AlSr15C16 in Im-3m
functional: ML-r2SCAN
elastic shear modulus: 28 GPa

Pt3Sn/InGaP2 (001) stack
functional: ML-r2SCAN
interface energy: 0.1 J/m²

Sc6Zn3Co6Ir5W3 in C2/c
functional: ML-r2SCAN
elastic shear modulus: 70 GPa

In4AgTe2As3 in P63mc
functional: ML-r2SCAN
CBM effective mass: 0.05 m_0

Cu2Ag in P63/mcm, (11-22) surface
functional: ML-r²SCAN+rVV10
workfunction: 4.6 eV

Hf4SiPS2 in P-6m2
functional: ML-r2SCAN
estimated band gap: 0.0 eV

praseodymium in P63/mmc, dilute Ag dopant
functional: ML-r2SCAN
heat of solution with respect to the pure elemental solute: 0.0 eV

Ba4BeCd3C8O24 in R-3, (0001) surface, from the bulk band edges
functional: ML-HSE06
ionization potential (IP): 6.6 eV

Ba9Sr9AgRhAu4 in P4/mmm
functional: ML-r2SCAN
ΔHf: -0.3 eV per atom

SrCaSnSiO4I2 in P-1
functional: ML-r2SCAN
estimated band gap: 3.8 eV

amorphous lanthanum aluminum oxide (La0.54Al0.46O1.5)
functional: ML-r²SCAN with HSE06's shift
remark: a learned potential made the glass; this method failed a lab check
estimated Tauc-plot optical bandgap: 5.6 eV

amorphous Ge–As–Se–S (25 at.% Ge, 29 at.% As, 19 at.% Se and 27 at.% S)
functional: ML-r²SCAN+D3
remark: a learned potential made the glass
energy of formation: -0.1 eV per atom

NiSi2 (111)/LaRhO3 (001)
functional: ML-r²SCAN+rVV10 with HSE06 band edges
remark: this method failed a lab check
ΦBn: 0.8 eV

amorphous B33W39N20H8 at 3.148 g/cm³
functional: ML-r²SCAN+rVV10
remark: a learned potential made the glass
Young's modulus: 520 GPa

RuAl (100)/ZrTe (10-11) interface, fit 2
functional: ML-r²SCAN+rVV10
remark: this method failed a lab check
interfacial work of separation: 4.5 J/m²

CuZn (110) in contact with TiO2-terminated SrTiO3 (001)
functional: ML-r²SCAN+rVV10 with HSE06 band edges
ΦBn: 0.3 eV

La2PbHO in I-4m2
functional: ML-r²SCAN+rVV10
estimated band gap: 0.0 eV

C24H20BK in I-42m, (1 1 0)-oriented surface, from the bulk band edges
functional: ML-HSE06
ionization potential (IP): 5.8 eV

TiIr4Al5 in P4/mmm
functional: ML-r2SCAN
compression modulus: 210 GPa

AlSb0.75As0.25/AlSb0.6875As0.3125 interface, (001) orientation, at the in-plane lattice constant of InP
functional: ML-HSE06 + SOC
remark: this method failed a lab check
valence band offset ΔEv (positive if lower in AlAs0.3125Sb0.6875): 0.1 eV

HfGe/ZnSe (110) stack
functional: ML-r²SCAN with HSE06 band edges
remark: this method failed a lab check
ΦBn: 0.6 eV

Li6Tl2TiO6 in R-3, gadolinium at the thallium position (GdTl)
functional: ML-r²SCAN with HSE06 band edges
remark: further charges may be stable; 4f levels left out
E(0/+) - E_VBM: 2.8 eV

Pd (111) in contact with ScPO4 (100)
functional: ML-r²SCAN+rVV10
remark: this method failed a lab check
interfacial work of separation: 0.8 J/m²

CaCrN3 in Amm2
functional: ML-r2SCAN
ΔHf: -0.6 eV per atom